Surrogate-model predictions

Within estimated r2SCAN+rVV10, Fm-3m BaO(100) on I-42d CuAlTe2(001) is found to have an interfacial work of separation of 0.42 J/m^2.

Within estimated r2SCAN+rVV10, a film of cubic Mo3Al2C (100) on hexagonal YCu5 (10-10) is found to have an interfacial work of separation of 3.41 J/m^2.

a film of monoclinic Ni3Sn4 (20-1) on rhombohedral PtTe (0001) was studied in estimated r2SCAN+rVV10, where its interfacial work of separation equals 1.09 J/m^2.

Within estimated r2SCAN+rVV10, a film of orthorhombic CuTe (001) on cubic LaNi2 (111) is found to have an interfacial work of separation of 1.6 J/m^2.

a film of cubic BaZrO3 (100) on cubic ZnTe (110) was studied in estimated r2SCAN+rVV10, where its interfacial work of separation equals 0.5 J/m^2.

R-3m MoB2(10-14) on P21 Te2O5(100) was studied in estimated r2SCAN+rVV10 (remark: this method failed a lab check: work of separation), where its interfacial work of separation equals 2.72 J/m^2.

Within estimated r2SCAN+rVV10, a film of cubic Pt (110) on monoclinic MgWO4 (010) (remark: this method failed a lab check: work of separation) is found to have an interfacial work of separation of 1 J/m^2.

a film of cubic YNi2 (110) on hexagonal LaSeF (0001) was studied in estimated r2SCAN+rVV10 (remark: this method failed a lab check: work of separation), where its interfacial work of separation equals 1.88 J/m^2.

Within estimated r2SCAN+rVV10, P4132 Ta3Al2C(100) on Pm-3n Cr3Si(100) is found to have an interfacial work of separation of 4.75 J/m^2.

Within estimated r2SCAN+rVV10, a film of cubic Pt (100) on tetragonal MoB (001) is found to have an interfacial work of separation of 4.84 J/m^2.

Within estimated r2SCAN+rVV10, Pm-3n V3Si(110) on Pm-3m HoMg(110) is found to have an interfacial work of separation of 3.07 J/m^2.

a film of cubic LaNi2 (100) on rhombohedral RbDyO2 (10-14) was studied in estimated r2SCAN+rVV10 (remark: this method failed a lab check: work of separation), where its interfacial work of separation equals 1.39 J/m^2.

Within estimated r2SCAN+rVV10, Al (001) bonded to Ti-terminated Ti5Si3 (10−11) (Mn5Si3 type) (remark: this method has passed no lab check, and failed one on pairs that react) is found to have an interfacial work of separation of 3.05 J/m^2.

Within estimated r2SCAN+rVV10, a film of cubic Cu (111) on orthorhombic ZrGe2 (021) is found to have an interfacial work of separation of 2.31 J/m^2.

Within estimated r2SCAN+rVV10, a film of hexagonal WN (0001) on orthorhombic LiC (101) (remark: this method failed a lab check: work of separation) is found to have an interfacial work of separation of 2.67 J/m^2.

Within estimated r2SCAN+rVV10, Fm-3m Ag(111) on Immm Li2PdO2(011) (remark: this method failed a lab check: work of separation) is found to have an interfacial work of separation of 0.84 J/m^2.

Within estimated r2SCAN+rVV10, a film of hexagonal Os (0001) on cubic VIr3 (100) is found to have an interfacial work of separation of 6.3 J/m^2.

a film of tetragonal CuAl2 (110) on tetragonal MoSi2 (101) was studied in estimated r2SCAN+rVV10, where its interfacial work of separation equals 2.96 J/m^2.

Within estimated r2SCAN+rVV10, a film of SnSe (100) (Pnma) on cubic RbHgF3 (110) is found to have an interfacial work of separation of 0.6 J/m^2.

Within estimated r2SCAN+rVV10, a film of rhombohedral Bi (0001) on cubic ZrRh3 (100) is found to have an interfacial work of separation of 2.41 J/m^2.

Pm-3m LaSn3(111) on Cmcm TiSi2(010) was studied in estimated r2SCAN+rVV10, where its interfacial work of separation equals 2.15 J/m^2.

Within estimated r2SCAN+rVV10, a film of cubic Nb3Sn (100) on cubic AlP (110) (remark: this method failed a lab check: work of separation) is found to have an interfacial work of separation of 2.2 J/m^2.

Within estimated r2SCAN+rVV10, P4/mmm CoPt(001) on Fm-3m Cs2PbCl6(100) (remark: this method failed a lab check: work of separation) is found to have an interfacial work of separation of 0.56 J/m^2.

a film of tetragonal Pd4Se (001) on tetragonal WSi2 (001) was studied in estimated r2SCAN+rVV10, where its interfacial work of separation equals 4.5 J/m^2.